Estimated by a model fitted to DFT

F-43m BAs(110) on Fm-3m NaBr(110) by ML-r2SCAN+rVV10 → separation work 0.27 J/m^2
λ-LaBO3(011)/cubic MgAl2O4(111) interface by ML-r2SCAN+rVV10 → separation work 2.87 J/m^2
bcc Cs(100)/WC-type ZrTe(10-10) interface by ML-r2SCAN+rVV10 → separation work 0.84 J/m^2
fcc Co(111)/orthorhombic YBO3(100) interface by ML-r2SCAN+rVV10 (remark: this method failed a lab check: work of separation) → separation work 1.23 J/m^2
hexagonal TaS2(0001)/orthorhombic FeSe2(010) interface by ML-r2SCAN+rVV10 (remark: this method failed a lab check: work of separation) → separation work 0.39 J/m^2
α-Ga(100)/orthorhombic CuTe(001) interface by ML-r2SCAN+rVV10 → separation work 0.44 J/m^2
Ti(0001)/thortveitite-structured Y2Si2O7(110) stack by ML-r2SCAN+rVV10 (remark: this method failed a lab check: a work of adhesion's change between two substrates) → ideal work of separation (W_sep) 1.86 J/m^2
cubic LaMg(111)/cubic GaP(110) interface by ML-r2SCAN+rVV10 (remark: this method failed a lab check: work of separation) → separation work 1.92 J/m^2
tetragonal ZnGa2Se4(001)/tetragonal BaMoO4(001) interface by ML-r2SCAN+rVV10 → separation work 0.78 J/m^2
bcc Nb(100)/hexagonal Be(0001) interface by ML-r2SCAN+rVV10 → separation work 3.53 J/m^2
La(111)/spinel-structured ZnGa2O4(001) stack by ML-r2SCAN+rVV10 (remark: this method failed a lab check: a work of adhesion's change between two substrates) → ideal work of separation (W_sep) 2.02 J/m^2
bcc Mo(100)/tetragonal Nb5Se4(110) interface by ML-r2SCAN+rVV10 → separation work 2.6 J/m^2
trigonal IrGe4(0001)/monoclinic Co2Al9(101) interface by ML-r2SCAN+rVV10 → separation work 3.15 J/m^2
cubic LiBr(110)/monoclinic Ga2Se3(010) interface by ML-r2SCAN+rVV10 → separation work 0.63 J/m^2
cubic NbO(100)/cubic Ba2MgWO6(100) interface by ML-r2SCAN+rVV10 (remark: this method failed a lab check: work of separation) → separation work 4.13 J/m^2
cubic CuBr(111)A/hexagonal MnTe(10-10) interface by ML-r2SCAN+rVV10 → separation work 0.84 J/m^2
Al(111) on Re-ended ReB2(0001) (rhenium diboride structure) by ML-r2SCAN+rVV10 (remark: this method has passed no lab check, and failed one on pairs that react) → ideal work of separation (W_sep) 4.78 J/m^2
tetragonal TlInSe2(100)/tetragonal CuInSe2(101) interface by ML-r2SCAN+rVV10 → separation work 0.39 J/m^2
orthorhombic Ta3S2(010)/B2 YAg(100) interface by ML-r2SCAN+rVV10 → separation work 2.36 J/m^2
hexagonal SrPd5(0001)/hexagonal BeO(0001)A interface by ML-r2SCAN+rVV10 (remark: this method failed a lab check: work of separation) → separation work 1.52 J/m^2
rock-salt TbN(100)/rhombohedral BaGeF6(10-10) interface by ML-r2SCAN+rVV10 → separation work 0.89 J/m^2
Fm-3m CaO(100) on R-3m BaTiF6(11-20) by ML-r2SCAN+rVV10 → separation work 0.51 J/m^2
Au(111)/Si3N4(10−10) (β-silicon nitride type) stack by ML-r2SCAN+rVV10 (remark: this method failed its lab check) → ideal work of separation (W_sep) 1.37 J/m^2
hexagonal InN(11-20)/tetragonal InGaSb2(112) [zincblende (110)] interface by ML-r2SCAN+rVV10 → separation work 1.3 J/m^2